# ML estimates for known or invented materials

Crystal	Space group	Functional	Drude plasma energy ħΩ_p [eV]
ZrNi2Ga3	P6/mmm	ML-r2SCAN	4.33